Estimates for ideal, clean interfaces

| crystal | method | remark | ideal work of separation [J/m2] |
|---|---|---|---|
| Pr2O2Te(103) grown on CdAs2(100) | estimated r2SCAN+rVV10 | - | 0.7 |
| Li(110) grown on NiGe(101) | estimated r2SCAN+rVV10 | - | 2.1 |
| Pt(111) grown on ThNiSn(100) | estimated r2SCAN+rVV10 | this method failed a lab check: work of separation | 3.6 |
| Bi2O2Te(101) grown on LiBr(100) | estimated r2SCAN+rVV10 | - | 0.3 |